Machine-learning estimates, not calculations

compound; method; work of separation [J/m²]
P6/mmm NdGa2(10-11) on I4/mcm CuAl2(101); ML-r2SCAN+rVV10; 2.18